crystal, functional, remark, effective work function [eV]
"largely disordered PbW–a-HfO₂ interface, interfacial oxygen 4.5 nm⁻²", ML-r²SCAN, a learned potential made the glass; this method failed a lab check, 4.42